Machine-learning estimates, not calculations

{"formula": "Mg (0001) on top of CaSnO3 (001)", "xc": "ML-r2SCAN+rVV10", "remark": "this method failed a lab check: a work of adhesion's change between two substrates", "work of separation W_sep [J m⁻²]": 3.11}
{"formula": "P63mc AlN(10-10) on I4/mmm SrO2(001)", "xc": "ML-r2SCAN+rVV10", "work of separation W_sep [J m⁻²]": 1.36}
{"formula": "Pm-3n Mo3Ga(110) on P63/mmc Os(10-11)", "xc": "ML-r2SCAN+rVV10", "work of separation W_sep [J m⁻²]": 5.67}
{"formula": "P4/nmm LaOF(101) on P4/nmm PbClF(001)", "xc": "ML-r2SCAN+rVV10", "work of separation W_sep [J m⁻²]": 0.37}
{"formula": "Mg (0001) with a BaMoO3 (110) overlayer", "xc": "ML-r2SCAN+rVV10", "work of separation W_sep [J m⁻²]": 1.29}
{"formula": "TiSi2 (001) [Fddd] with a PrMg (111) overlayer", "xc": "ML-r2SCAN+rVV10", "work of separation W_sep [J m⁻²]": 2.35}
{"formula": "hexagonal NbN (10-12) with a Zr5Al3C (10-10) overlayer", "xc": "ML-r2SCAN+rVV10", "work of separation W_sep [J m⁻²]": 3.74}
{"formula": "ZrCoBi (110) with a MoGe2 (001) overlayer", "xc": "ML-r2SCAN+rVV10", "remark": "this method failed a lab check: work of separation", "work of separation W_sep [J m⁻²]": 2.76}
{"formula": "Gd2BiO2 (103) with a rock-salt NbN (100) overlayer", "xc": "ML-r2SCAN+rVV10", "work of separation W_sep [J m⁻²]": 1.71}
{"formula": "RbSmSe2 (0001) with a Ge2As2Te5 (0001) overlayer", "xc": "ML-r2SCAN+rVV10", "work of separation W_sep [J m⁻²]": 0.34}
{"formula": "Yb (111) with a TiO (20-1) overlayer", "xc": "ML-r2SCAN+rVV10", "work of separation W_sep [J m⁻²]": 1.43}
{"formula": "Pm-3m YAg(111) on P63/mmc Ta2AlC(0001)", "xc": "ML-r2SCAN+rVV10", "work of separation W_sep [J m⁻²]": 3.23}
{"formula": "Ba3SnO (100) with a hexagonal Co (0001) overlayer", "xc": "ML-r2SCAN+rVV10", "work of separation W_sep [J m⁻²]": 1.94}
{"formula": "CuAu (101) on top of C49-type TiSi2 (001)", "xc": "ML-r2SCAN+rVV10", "remark": "this method has passed no lab check, and failed one on pairs that react", "work of separation W_sep [J m⁻²]": 2.65}
{"formula": "Cu6Sn5 (001) with a NbAs (103) overlayer", "xc": "ML-r2SCAN+rVV10", "work of separation W_sep [J m⁻²]": 1.73}
{"formula": "KTaO3 (110) with a Pt (110) overlayer", "xc": "ML-r2SCAN+rVV10", "remark": "this method failed a lab check: work of separation", "work of separation W_sep [J m⁻²]": 1.52}
{"formula": "Nb3Pt (100) with a MgAg (100) overlayer", "xc": "ML-r2SCAN+rVV10", "work of separation W_sep [J m⁻²]": 2.88}
{"formula": "Cu2GeSe3 (010) with an AuSn (10-11) overlayer", "xc": "ML-r2SCAN+rVV10", "remark": "this method failed a lab check: work of separation", "work of separation W_sep [J m⁻²]": 0.96}
{"formula": "I4/mcm Ta2Ni(211) on Cmcm YSi(010)", "xc": "ML-r2SCAN+rVV10", "work of separation W_sep [J m⁻²]": 3.1}
{"formula": "PbSe (111) with a BaMg2As2 (0001) overlayer", "xc": "ML-r2SCAN+rVV10", "work of separation W_sep [J m⁻²]": 0.8}
{"formula": "Pt2Ge (10-10) with a LiTl (100) overlayer", "xc": "ML-r2SCAN+rVV10", "work of separation W_sep [J m⁻²]": 2.27}
{"formula": "Nb6C5 (11-1) with a Pt (110) overlayer", "xc": "ML-r2SCAN+rVV10", "work of separation W_sep [J m⁻²]": 4.89}
{"formula": "P-62m Yb3Si5(10-11) on P-3m1 SiTe2(10-10)", "xc": "ML-r2SCAN+rVV10", "work of separation W_sep [J m⁻²]": 1.67}
{"formula": "ErMg (110) with a SrPd5 (0001) overlayer", "xc": "ML-r2SCAN+rVV10", "work of separation W_sep [J m⁻²]": 4.13}